Compound, Method, Remark, n-SBH [eV]
Ti5Si4(100) (P4_12_12) on top of Ca2Ge(100) (Pnma), ML-r2SCAN+rVV10 with HSE06 band edges, this method failed a lab check, 0.3
Sn(110) (I4_1/amd) on top of MgBr2(0001) (P-3m1), ML-r2SCAN+rVV10 with HSE06 band edges, this method failed a lab check, 1.9
Ni(100) (Fm-3m) on top of In2Si2O7(110) (C2/m), ML-r2SCAN+rVV10 with HSE06 band edges, this method failed a lab check, 0.8
ZrRu(100) (Pm-3m) on top of SiO2(01-11) (P3_221), ML-r2SCAN+rVV10 with HSE06 band edges, this method failed a lab check, 2.5